At the ML-DFT (r2SCAN) level, Hf₂ZrNbN (space group #123) shows an interband ε_2 at 3 eV of 15.
According to ML-DFT (r2SCAN), Sm₂GeSb (space group #63) has an interband ε_2 at 3 eV of 13.
According to ML-r2SCAN+rVV10, Nb₃IrPd₉Se₁₄ (space group #10) has an interband ε_2 at 3 eV of 11.
According to ML-DFT (r2SCAN), CoPdSe₄ (space group #14) has an interband ε_2 at 3 eV of 14.
According to ML-DFT (r2SCAN), ordered Ba₀.₅Ca₀.₅Si₂ (space group #55) has an interband ε_2 at 3 eV of 10.
At the ML-DFT (r2SCAN) level, SmRuIn (space group #129) shows an interband ε_2 at 3 eV of 15.
According to ML-DFT (r2SCAN), BiIr₆Se₈ (space group #148) has an interband ε_2 at 3 eV of 17.
According to ML-r2SCAN+rVV10, Y4ZrO5 (space group I4/mmm) has an interband ε_2 at 3 eV of 1.9.